ML estimates for real and hypothetical materials (not simulated directly)

We ran ML-r2SCAN+rVV10 on TlIrI3Br3 in R-3 and found that its hole effective mass mp* is 1.85 m0.

We ran an ML model of a calculation of effective masses (r2SCAN on HSE06+D3's structure, without spin-orbit coupling) on Fe2SnPtSe11 in P1, No. 1 and found that its average effective mass of holes is 2.47 m0.

We ran ML-r2SCAN+rVV10 on Ca(OTf)2 in R-3, No. 148 and found that its hole effective mass mp* is 12.1 m0.

When Ba2MgNiPd2O8 in P2_1/m, No. 11 is calculated with ML-r2SCAN+U, the hole effective mass mp* is 4.2 m0.

We ran ML-r2SCAN on Fr4NaReO6 in C2/m, No. 12 and found that its hole effective mass mp* is 6.1 m0.

When SrCaTc2F12 in C2/m is calculated with ML-r2SCAN, the hole effective mass mp* is 30.7 m0.

We ran ML-r2SCAN on KBaBiSi2O7 in P2_1/c, No. 14 and found that its hole effective mass mp* is 4.7 m0.

When Sn15H15BrO3 in P2_1, No. 4 is calculated with ML-r2SCAN+rVV10, the hole effective mass mp* is 1.25 m0.